| compound | symmetry | theory | formation energy [eV/atom] |
|---|---|---|---|
| SrCaBN2F | P-1, triclinic | ML-r2SCANh | -2.10 |
| La4C3N | C2/m, monoclinic | ML-DFT-r2SCAN | -0.56 |
| Ti3Re2In | P4/mmm, tetragonal | ML-DFT-r2SCAN | -0.44 |
| H7C4NO4 | P42/m | ML-r2SCAN+rVV10 | -0.64 |
| Ca11As2C3Br10Cl2 | C2/m, monoclinic | ML-DFT-r2SCAN | -1.89 |
| SrZr3Np3CS10 | I222, orthorhombic | ML-r2SCANh | -1.91 |
| Ba4Sr2Mg2TiHfMo2O18 | Immm, orthorhombic | ML-r2SCAN+U | -3.11 |
| Rb2NpF6 | C2/c, monoclinic | ML-DFT-r2SCAN | -3.64 |
| CaPt2In2 | I4/mmm, tetragonal | ML-DFT-r2SCAN | -0.75 |
| Ba6P3ICl2 | C2/m | ML-r2SCAN+rVV10 | -1.89 |
| La2H2FCl3 | P3m1, trigonal | ML-r2SCAN+rVV10 | -2.47 |
| Gd6As3I2Br4 | R-3m, rhombohedral | ML-r2SCAN+rVV10 | -1.83 |
| Ba4AgInO | Cmcm | ML-DFT-r2SCAN | -0.99 |
| LiIr5S8 | F-43m, cubic | ML-DFT-r2SCAN | -0.50 |
| YMgAu2 | Fm-3m, cubic | ML-DFT-r2SCAN | -0.80 |
| Tl2GeO3 | C2/c, monoclinic | ML-DFT-HSE06 | -1.16 |
| TlSr2LaO4 | R-3m, rhombohedral | ML-r2SCAN+U | -2.77 |
| TiBaTe3 | P-1, triclinic | ML-r2SCAN+rVV10 | -1.28 |
| HfSc2Pd26Se6 | Amm2, orthorhombic | ML-DFT-r2SCAN | -0.42 |
| K2HfTe3 | C2/m | ML-PBE0 | -1.14 |
| Cu2Ga2O5 | Pna21 | ML-DFT-r2SCAN | -1.45 |
| Cu2Si2GeP5 | I-42d, tetragonal | ML-DFT-r2SCAN | -0.16 |
| Rb3LaSc2Sb8Ir6 | I4/mmm, tetragonal | ML-r2SCAN+rVV10 | -0.65 |
| K2CuP3S9 | P21/c, monoclinic | ML-r2SCAN+rVV10 | -0.63 |
| VPtIrZn | F-43m, cubic | ML-DFT-r2SCAN | -0.45 |
| TbNbSiN4 | Pna21 | ML-r2SCAN+rVV10 | -1.46 |
| C11H9FN4S | Pc, monoclinic | ML-r2SCAN+rVV10 | -0.03 |
| DyAl2Co2NiB6 | Pbam, orthorhombic | ML-DFT-r2SCAN | -0.50 |
| Sr2Mo2O5 | C2/c | ML-DFT-r2SCAN | -2.43 |
| Ca4MgAg | P4/mmm | ML-DFT-r2SCAN | -0.11 |
| BaSi | Cmcm | ML-DFT-r2SCAN | -0.50 |
| B15Al4Bi | P4/mmm, tetragonal | ML-DFT-r2SCAN | 0.07 |